README: all listed values are machine-learned estimates of what the stated method would give and should not be cited as calculations or measurements. Some random noise has been added.

For the separation energy per unit area (after relaxation, impurity kept on the side that minimizes the energy) of Pd(111)/S-terminated Ti₂SC(0001) with chromium impurities at 3.2e14 cm⁻² between film and substrate (remark: this method has passed no lab check, and failed one on pairs that react), estimated r2SCAN+rVV10 yields 2.7 J/m2.
The estimated DFT (r2SCAN) value of the impurity-modified work of separation for Cr(110)/Pd₂Si(112̄1) with carbon at 12.2 atoms per nm² between film and substrate (remark: not checked against measurements) is 1.4 J/m2.
With the estimated r2SCAN+rVV10 functional, the work of separation (relaxed, with the impurity staying on whichever surface gives the lower energy) for an interface holding 3.4 atoms of oxygen per square nanometre between Ru(0001) and Hf-terminated HfB₂(0001) (remark: this method has passed no lab check, and failed one on pairs that react) works out to 3.80 J/m2.
In estimated DFT (r2SCAN), the relaxed interfacial work of separation associated with the In(101)/LiF(110) interface with a sheet density of 8.2e14 boron atoms per cm² (remark: not checked against measurements) is 0.6 J/m2.
The value we adopt for the estimated r2SCAN+rVV10 work of separation (relaxed separated slabs minus the joined interface, per unit area, with the impurity on its preferred side) of VSi-terminated V₃Si(001) coated with Al₃Sc(111), with 1.1e15 atoms/cm² of fluorine at the boundary (remark: this method has passed no lab check, and failed one on pairs that react) is 1.2 J/m2.
Property: relaxed adhesion energy (work per area to split the interface, minimized over which surface keeps the impurity); system: the Cu(111)/LiNbO₃(112̄0) interface with 2.4 chlorine atoms per square nanometre (remark: this method failed a lab check: a work of adhesion's change between two substrates); estimated r2SCAN+rVV10 value: 0.5 J/m2.
Note that the estimated DFT (r2SCAN) relaxed separation work (lower of the values for leaving the impurity on the film or on the substrate) for the Sn(100)/ZrSiO₄(101) interface after the addition of 1.10 ML of fluorine (remark: not checked against measurements) is about 1.5 J/m2.
In estimated DFT (r2SCAN), the film-substrate work of separation (including relaxation, with the impurity remaining on the surface where it is more stable) associated with an overlayer of Mo(110) on TaN-terminated Ta₂N(112̄1) with 9.8 atoms of hydrogen per square nanometre at the buried interface (remark: not checked against measurements) is 3.0 J/m2.
With exchange and correlation described by estimated r2SCAN+rVV10, the work of adhesion (energy per area to part the interface into relaxed surfaces, leaving the impurity where the energy is lower) for TiN(001) on TiSi(210) with 7.2 atoms/nm² of magnesium where the two meet (remark: this method has passed no lab check, and failed one on pairs that react) is about 1.5 J/m2.
In the estimated r2SCAN+rVV10 description of the Cu(001)/baddeleyite-type ZrO₂(1̄11) interface after the addition of boron at 4.5 atoms per nm² (remark: this method failed a lab check: a work of adhesion's change between two substrates), the separation energy per unit area (after relaxation, impurity kept on the side that minimizes the energy) is 1.2 J/m2.
For a film of W(110) on quartz-type SiO₂(0001) with a sheet density of 8.5e14 oxygen atoms per cm² at the interface (remark: this method failed a lab check: a work of adhesion's change between two substrates), estimated r2SCAN+rVV10 gives the relaxed work of separation (cost per unit area of detaching the film, with the impurity on the more favourable face) as about 0.5 J/m2.
